amorphous Al72Bi14W14 oxide was studied in ML-DFT (r2SCAN) (remark: a learned potential made the glass), where its dielectric constant κ (static) equals 11. a-La0.82Ti0.1Nb0.08Ox was studied in ML-DFT (r2SCAN) (remark: a learned potential made the glass), where its dielectric constant κ (static) equals 26. a-W0.52Nb0.32Ge0.11Bi0.05O2.66 was studied in ML-DFT (r2SCAN) (remark: a learned potential made the glass), where its dielectric constant κ (static) equals 13. Within ML-DFT (r2SCAN), a-SiNH (atomic ratio Si:N:H = 40:19:41, 2.243 g/cc) (remark: a learned potential made the glass) is found to have a dielectric constant κ (static) of 9. Within ML-DFT (r2SCAN), a-La0.58Al0.39Ta0.03O1.53 (remark: a learned potential made the glass) is found to have a dielectric constant κ (static) of 19. Within ML-DFT (r2SCAN), amorphous C34Nb31N32Si3 at 2.987 g/cm³ (remark: a learned potential made the glass) is found to have a dielectric constant κ (static) of 16. Within ML-DFT (r2SCAN), a-Zn0.54Mg0.24Si0.22O1.22 (remark: a learned potential made the glass) is found to have a dielectric constant κ (static) of 10. amorphous In57Sn38Si5 oxide was studied in ML-DFT (r2SCAN) (remark: a learned potential made the glass), where its dielectric constant κ (static) equals 15. a-Hf0.44Sc0.29La0.27O1.72 was studied in ML-DFT (r2SCAN) (remark: a learned potential made the glass), where its dielectric constant κ (static) equals 21. a-Bi0.56Pb0.27Ta0.17O1.53 was studied in ML-DFT (r2SCAN) (remark: a learned potential made the glass), where its dielectric constant κ (static) equals 24. Within ML-DFT (r2SCAN), a-Si0.46Ta0.42Nb0.12O2.27 (remark: a learned potential made the glass) is found to have a dielectric constant κ (static) of 10. a-Al0.35Si0.34Ca0.31O1.51 was studied in ML-DFT (r2SCAN) (remark: a learned potential made the glass), where its dielectric constant κ (static) equals 8. a-As0.64S0.29Ag0.07 was studied in ML-DFT (r2SCAN) (remark: a learned potential made the glass), where its dielectric constant κ (static) equals 17. a-Si0.57Zn0.38In0.05O1.59 was studied in ML-DFT (r2SCAN) (remark: a learned potential made the glass), where its dielectric constant κ (static) equals 6.9. a-SnSiHfOx (Sn:Si:Hf = 73:14:13) was studied in ML-DFT (r2SCAN) (remark: a learned potential made the glass), where its dielectric constant κ (static) equals 14. Within ML-DFT (r2SCAN), amorphous P90B10 oxynitride with 30% N (remark: a learned potential made the glass) is found to have a dielectric constant κ (static) of 5.4. Within ML-DFT (r2SCAN), amorphous Si49La39Hf12 oxide (remark: a learned potential made the glass) is found to have a dielectric constant κ (static) of 13. a-SiNH (atomic ratio Si:N:H = 77:9:14, 2.060 g/cc) was studied in ML-DFT (r2SCAN) (remark: a learned potential made the glass), where its dielectric constant κ (static) equals 13. Within ML-DFT (r2SCAN), amorphous Zn32Sn30In30Se8 oxide (remark: a learned potential made the glass) is found to have a dielectric constant κ (static) of 15. a-Sc0.57Ta0.43O1.93 was studied in ML-DFT (r2SCAN) (remark: a learned potential made the glass), where its dielectric constant κ (static) equals 20. a-Hf0.41Ta0.23Si0.22Ti0.14O2.12 was studied in ML-DFT (r2SCAN) (remark: a learned potential made the glass), where its dielectric constant κ (static) equals 14. Within ML-DFT (r2SCAN), amorphous Al71N17Si12 oxynitride with 16% N (remark: a learned potential made the glass) is found to have a dielectric constant κ (static) of 9. Within ML-DFT (r2SCAN), a-Ta0.73Al0.23Ga0.04O2.23 (remark: a learned potential made the glass) is found to have a dielectric constant κ (static) of 15. a-Si0.86Ca0.14Ox was studied in ML-DFT (r2SCAN) (remark: a learned potential made the glass), where its dielectric constant κ (static) equals 5.1.